Surrogate-model predictions for known or invented materials (not simulated directly).

amorphous Si56Y23B17Al4 oxide
functional: ML-r2SCAN+rVV10
remark: a learned potential made the glass
tensile modulus: 70 GPa

glassy Mg-Sc-Si-O-N (cation ratio Mg:Sc:Si = 72:24:4, N/(N+O) = 0.22)
functional: ML-r²SCAN
remark: a learned potential made the glass
dielectric constant κ (static): 13.3